compound; space group; case; method; remark; E(0/1−) - E_VBM [eV]
La2(SeO3)3; Pnma; Fe on La's site; ML-r²SCAN with HSE06 band edges; further charges may be stable; 2.41